ML-r²SCAN predicts that Ce6Ti6AsPt4N (Amm2, no. 38) has a states at the Fermi level of 0.99 per eV per atom.
ML-r²SCAN predicts that Nb2O5 (Cmcm, no. 63) has a refractive index of 2.11.